At the ML-r²SCAN+rVV10 with HSE06 band edges level, copper-site palladium (PdCu) in KCuS (Pnma, No. 62) (growth conditions most conducive to defect formation) (remark: further charges may be stable) shows a formation energy with Fermi level in mid gap of 1.5 eV. According to ML-r²SCAN, scandium in copper at 750 K has a free energy of segregation to grain boundaries of -0.8 eV. According to ML-r²SCAN+rVV10, a C15 NdPt2(100)/hexagonal Hf(0001) junction (remark: this method failed a lab check) has a work of separation of 3.8 J/m². According to ML-r²SCAN, glassy Ti25.1Si10.8O48.7N15.4 (remark: a learned potential made the glass) has a formation energy of -2.4 eV/atom. At the ML-BEEF-vdW, on RPBE's structures level, D03 FeCo3(110) shows an adsorption energy of N by BEEF-vdW of -0.5 eV. According to ML-r²SCAN, Li16Nb2ON8 (R-3, No. 148) has a static permittivity of 11. According to ML-r²SCAN+U, Li7UO6 (R3, No. 146) (absolute temperature 300 K) has an isotopically pure lattice thermal conductivity of 4 W/(m K). According to ML-r²SCAN, CrV7Si3SmO16 (R3m) (remark: 4f levels left out) has a predicted band gap of 0.3 eV. At the ML-r²SCAN level, a neutral Ga vacancy in Ti2GaC (P63/mmc) (Ga-rich) shows a defect formation energy of 2.8 eV. At the ML-r²SCAN+rVV10 with HSE06 band edges level, cubic Si(100) grown on cubic AgBr(100) shows a valence offset (film less substrate) of 0.8 eV. According to ML-r²SCAN+D3, glassy GeSbSe (atomic ratio Ge:Sb:Se = 27:14:59) (remark: a learned potential made the glass) has a formation energy of -0.2 eV/atom. At the ML-r²SCAN, quasi-harmonic to first order level, NiGa3 (Pnma, No. 62) shows a mean linear thermal expansion at 300 K by r2SCAN of 17 10⁻⁶/K. At the ML-r²SCAN level, Ba3Li3Ga9SbN13 (P31m, No. 157) (absolute temperature 300 K) shows an isotopically pure lattice thermal conductivity of 7 W/(m K). At the ML-r²SCAN level, amorphous Al79Si21 oxynitride with 34% N (remark: a learned potential made the glass) shows a formation energy of -2.4 eV/atom. At the ML-r²SCAN+rVV10 level, F-43m SiC(100) on Fm-3m AgBr(100) (remark: this method failed a lab check) shows a work of separation of 2.0 J/m². According to ML-r²SCAN, CsRuIr2P3(010) (C2/m, No. 12) has a work function of 1.5 eV.